ML estimates for possibly hypothetical materials

Calculations on rhombohedral Mg₄TeSe₂S [R3m] with ML-r²SCAN+rVV10 yield an average linear thermal expansion coefficient at 300 K of 5.5 ×10⁻⁶ K⁻¹.
With ML-r2SCAN, we obtain for hexagonal Fe₂ScSiGe₂ [P6₃/mmc] an average linear thermal expansion coefficient at 300 K of 12.0 ×10⁻⁶ K⁻¹.